# Surrogate-model predictions for known or invented materials

[ML-r2SCAN+rVV10] BeMnPaTbCsSe6 [R-3, #148] (remark: without LO-TO splitting): highest optical phonon frequency at Γ = 430 cm⁻¹